Surrogate-model predictions

formula; method; remark; W_sep [J/m²]
film of trigonal silver subfluoride (10-10) on tetragonal germanium dioxide (100); surrogate r2SCAN+rVV10; this method failed a lab check: work of separation; 0.69
film of tetragonal CuAu(101) on B2 TiTc(111); surrogate r2SCAN+rVV10; -; 3.58
film of monoclinic CaGa4O7(110) on fluorite calcium fluoride (110); surrogate r2SCAN+rVV10; -; 1.33
film of tetragonal Ta5Ge3(110) on silica(100) (P41212); surrogate r2SCAN+rVV10; this method failed a lab check: work of separation; 2.9
P-6m2 NbN(10-10) on Immm V3B4(112); surrogate r2SCAN+rVV10; -; 2.98
film of tetragonal praseodymium oxyiodide (001) on hexagonal SrIn2P2(0001); surrogate r2SCAN+rVV10; -; 0.32
film of orthorhombic V2MoO8(010) on tetragonal Th2N2Te(103); surrogate r2SCAN+rVV10; -; 1.73
film of orthorhombic ditungsten carbide (111) on tetragonal yttrium tetraboride (001); surrogate r2SCAN+rVV10; -; 4.71